Approximate values: calculated results with some random noise added.

Going by approximate r2SCAN, the energy relative to the main interface site (in place of Ga, in the first atomic layer of GaAs) for Fe replacing Ga or In at the interface of In$_{0.25}$Ga$_{0.75}$As grown on GaAs(001) (1.56×10¹⁴ cm⁻²) should be about 0.06 eV.
Going by approximate r2SCAN, the energy relative to the main interface site (as an interstitial, in the interior of Ge) for the F interstitial at the interface between Ge and the Si(110) substrate (1.59×10¹⁴ cm⁻²) should be -0.06 eV.
According to approximate r2SCAN, the energy relative to the main interface site (in place of Si, in the interior of Si) for beryllium substituted for germanium or silicon at the interface of Si$_{0.5}$Ge$_{0.5}$ grown on Si(111) (1.95×10¹⁴ cm⁻²) (remark: the alloy is an ordered stand-in) equals 0.5 eV.
Approximate r2SCAN predicts the energy relative to the main interface site (as an interstitial, in the interface) for Na (interstitial) at the boundary between the Si$_{0.75}$Ge$_{0.25}$ layer and the underlying Si(110) (1.19×10¹⁴ cm⁻²) (remark: the alloy is an ordered stand-in) to be about 0.0 eV.
Next is Mg replacing Ga or In at the interface of In$_{0.5}$Ga$_{0.5}$P grown on GaAs(001) (1.56×10¹⁴ cm⁻²), where approximate HSE06 puts the energy relative to the main interface site (in place of Ga, in the interior of In0.5Ga0.5P) at about 0.15 eV.
Evaluating the energy relative to the main interface site (in place of Ga, in the eighth atomic layer of GaAs) for Sc replacing Al or Ga at the interface of Al$_{0.5}$Ga$_{0.5}$As grown on GaAs(001) (1.56×10¹⁴ cm⁻²) with approximate r2SCAN gives 0.1 eV.
Result for Mn replacing Al, Ga or In at the interface of In$_{0.5}$Al$_{0.5}$As grown on (001) In$_{0.5}$Ga$_{0.5}$As (1.44×10¹⁴ cm⁻²), approximate HSE06 level, energy relative to the main interface site (in place of Ga, in the interior of In0.5Ga0.5As): -0.06 eV.
The predicted energy relative to the main interface site (in place of Si, in the first atomic layer of Si0.5Ge0.5) for zinc substituted for germanium or silicon at the interface of Si$_{0.5}$Ge$_{0.5}$ grown on Si(001) (1.69×10¹⁴ cm⁻²) (remark: the alloy is an ordered stand-in), using approximate r2SCAN, is 0.13 eV.
For Mn replacing Al or Ga at the interface of AlAs grown on GaAs(001) (1.56×10¹⁴ cm⁻²), the energy relative to the main interface site (in place of Ga, in the interior of GaAs) at the approximate HSE06 level of theory is about 0.0 eV.
Property: energy relative to the main interface site (in place of In, in the second atomic layer of In0.5Al0.5As); system: Ge in place of Al or In at the interface of In0.5Al0.5As on InP(001) (1.43×10¹⁴ per cm²); approximate r2SCAN value: about -0.04 eV.
With the approximate r2SCAN functional, the energy relative to the main interface site (in place of Si, in the fifth atomic layer of Si) for Se_Ge or Se_Si at the Ge/Si(110) interface (1.59×10¹⁴ cm⁻²) works out to 0.03 eV.
The approximate HSE06 energy relative to the main interface site (in place of As, in the first atomic layer of In0.25Ga0.75As) for N incorporated on the As sublattice at the In$_{0.25}$Ga$_{0.75}$As-on-GaAs(001) interface (1.56×10¹⁴ cm⁻²) is about 0.0 eV.
With the approximate r2SCAN functional, the energy relative to the main interface site (in place of Ge, in the interior of Si0.5Ge0.5) for B substituting for Ge or Si at the interface between Si$_{0.5}$Ge$_{0.5}$ and the Ge(001) substrate (1.55×10¹⁴ cm⁻²) (remark: the alloy is an ordered stand-in) works out to 0.1 eV.
Evaluating the energy relative to the main interface site (in place of Si, in the third atomic layer of Si) for Pb in place of Ge or Si at the interface of Ge on Si(111) (1.95×10¹⁴ per cm²) with approximate r2SCAN gives about 0.08 eV.
If approximate r2SCAN is used for Li (interstitial) at the boundary between the Si$_{0.75}$Ge$_{0.25}$ layer and the underlying Si(001) (1.69×10¹⁴ cm⁻²) (remark: the alloy is an ordered stand-in), the resulting energy relative to the main interface site (as an interstitial, in the interior of Si) is 0.0 eV.
For a system consisting of Te incorporated on the As sublattice at the Al$_{0.5}$Ga$_{0.5}$As-on-GaAs(001) interface (1.56×10¹⁴ cm⁻²), the approximate r2SCAN energy relative to the main interface site (in place of As, in the second atomic layer of Al0.5Ga0.5As) is 0.02 eV.
Q: What is the approximate r2SCAN energy relative to the main interface site (as an interstitial, in the interface) for Br as an interstitial at the interface of Ge on Si0.25Ge0.75(001) (1.59×10¹⁴ per cm²) (remark: the alloy is an ordered stand-in)? A: 0.0 eV.
What does approximate HSE06 give for the energy relative to the main interface site (as an interstitial, in the interior of Si) of Cu as an interstitial at the interface of Si0.5Ge0.5 on Si(110) (1.19×10¹⁴ per cm²) (remark: the alloy is an ordered stand-in)? about 0.03 eV.
